Machine-learning estimates, not calculations

ML-predicted r2SCAN+rVV10 run on Fm-3m Co(110)/I4/mmm TiGa3(101) finished: work of separation = 4.2 J/m^2
ML-predicted r2SCAN+rVV10 run on R-3m Bi2Te2S(0001)/P-31m InSiTe3(0001) finished: work of separation = 0.3 J/m^2
ML-predicted r2SCAN+rVV10 run on Fm-3m Pb(100)/P-1 HfZrO4(001) [baddeleyite (001)] (remark: this method failed a lab check: work of separation) finished: work of separation = 0.6 J/m^2
ML-predicted r2SCAN+rVV10 run on R3c LiNbO3(11-20) on P42/mnm MgF2(100) finished: work of separation = 1.8 J/m^2
ML-predicted r2SCAN+rVV10 run on P63/mmc Sm(0001) on I4/mcm CuAl2(211) finished: work of separation = 2.6 J/m^2
ML-predicted r2SCAN+rVV10 run on I4/mmm Mn2Au(001)/Fm-3m HoTe(100) finished: work of separation = 1.8 J/m^2
ML-predicted r2SCAN+rVV10 run on P63/mmc NiSb(10-11)/Pm-3m VRh3(100) finished: work of separation = 3.7 J/m^2
ML-predicted r2SCAN+rVV10 run on Fm-3m Cs2ZrCl6(100)/P-3m1 CaCd2P2(0001) finished: work of separation = 0.2 J/m^2
ML-predicted r2SCAN+rVV10 run on Fd-3m Gd2Ti2O7(100)/I41/a CaWO4(001) finished: work of separation = 1.2 J/m^2
ML-predicted r2SCAN+rVV10 run on P42/mnm CoGa3(111)/Im-3m Mo(111) finished: work of separation = 3.9 J/m^2
ML-predicted r2SCAN+rVV10 run on Fdd2 Y3Ge5(001)/I41/amd Mo2N(100) finished: work of separation = 3.1 J/m^2
ML-predicted r2SCAN+rVV10 run on Pm-3m ScRh3(100)/Pa-3 FeS2(100) (remark: this method failed a lab check: work of separation) finished: work of separation = 2.9 J/m^2
ML-predicted r2SCAN+rVV10 run on Cmcm InBr(110) on Fm-3m Mg2Ge(110) finished: work of separation = 1.1 J/m^2
ML-predicted r2SCAN+rVV10 run on I41/amd YSi2(103)/R-3m Y2C(0001) finished: work of separation = 2.2 J/m^2
ML-predicted r2SCAN+rVV10 run on I41/amd YSi2(103)/Im-3m Nb(110) finished: work of separation = 3.6 J/m^2
ML-predicted r2SCAN+rVV10 run on R-3m RbSmSe2(10-14)/P3121 B2O3(01-11) finished: work of separation = 0.5 J/m^2
ML-predicted r2SCAN+rVV10 run on Pa-3 PdAs2(110) on P4/mbm Mo3B2(110) finished: work of separation = 3.5 J/m^2
ML-predicted r2SCAN+rVV10 run on P63/mmc NiSb(10-10)/I4/mcm Fe2B(001) finished: work of separation = 2.7 J/m^2
ML-predicted r2SCAN+rVV10 run on P6222 NbGe2(10-10)/Pm-3m Ti3AlC(100) finished: work of separation = 3.4 J/m^2
ML-predicted r2SCAN+rVV10 run on P4/mmm MnPd(110)/I41/amd TiO2(101) (remark: this method failed a lab check: work of separation) finished: work of separation = 1.4 J/m^2
ML-predicted r2SCAN+rVV10 run on Cmcm SrSn(001)/I4/mcm Co2B(101) finished: work of separation = 2.1 J/m^2
ML-predicted r2SCAN+rVV10 run on Fm-3m PbF2(111) on I-42d ZnGeP2(110) finished: work of separation = 0.7 J/m^2
ML-predicted r2SCAN+rVV10 run on P6/mmm ThNi2(10-10)/C2/m As2Te3(001) (remark: this method failed a lab check: work of separation) finished: work of separation = 3.3 J/m^2
ML-predicted r2SCAN+rVV10 run on Fm-3m DyH2(111) on P63/mmc WSe2(0001) (remark: this method failed a lab check: work of separation) finished: work of separation = 0.6 J/m^2